| Compound | Symmetry | Case | Functional | Remark | Predicted surface band gap [eV] |
|---|---|---|---|---|---|
| Zn2Si3P15Ir5Os5 (011) | #23 | - | ML-r2SCAN | - | 0.00 |
| CaBiSe2Br | C2/m | (001) surface | ML-r2SCAN | - | 1.80 |
| SmTiSbO6 (10-12) | #163 | - | ML-r2SCAN | 4f levels left out | 2.86 |
| Ag2Ti6O13 (010) | #12 | - | ML-r2SCAN | - | 1.97 |
| K2Pb(OH)6 | R-3 | (0001) surface | ML-r2SCAN | - | 2.87 |
| SrZnAsF (101) | #129 | - | ML-r2SCAN | - | 1.00 |
| BaInNb2N5 (10-1) | #4 | - | ML-r2SCAN | - | 1.50 |
| LaMg2TaN4 (010) | #31 | - | ML-r2SCAN | - | 2.22 |
| MgAl4O7 (100) | #11 | - | ML-r2SCAN+U | - | 4.46 |
| VS4 (11-1) | #15 | - | ML-r2SCAN+rVV10 | - | 1.32 |
| MgMo2O5 (150) | #63 | - | ML-r2SCAN | - | 1.27 |
| LiRaH3 (110) | #221 | - | ML-r2SCAN | - | 2.75 |
| LuZrSbO6 | P312 | (0001) surface | ML-r2SCAN | - | 3.64 |
| Ca3Mg2Cu2As4 (0001) | #164 | - | ML-r2SCAN | - | 0.52 |
| Ni2V2O7 (010) | #2 | - | ML-r2SCAN | - | 2.21 |
| Ca3(BO3)As (10-13) | #194 | - | ML-r2SCAN | - | 0.89 |
| Sr2Ca2FeO2S2 | I4/mmm | (103) surface | ML-r2SCAN | - | 0.49 |
| TiPb2O4 | P-1 | (011) surface | ML-r2SCAN | - | 2.63 |
| Ca4B2ON4 (401) | #64 | - | ML-r2SCAN | - | 2.25 |
| Ba2Zr7O16 | R-3 | (0001) surface | ML-r2SCAN | - | 4.05 |
| Ba2InGaSe5 | Cmc21 | (100) surface | ML-r2SCAN+rVV10 | - | 1.20 |
| SrV2O6 | Pnma | (100) surface | ML-r2SCAN | - | 2.51 |
| C14H18O12Fe2Zn | P-1 | (021) surface | ML-r2SCAN+rVV10 | - | 1.26 |
| Ba2ScLi5S6 (301) | #12 | - | ML-r2SCAN | - | 2.28 |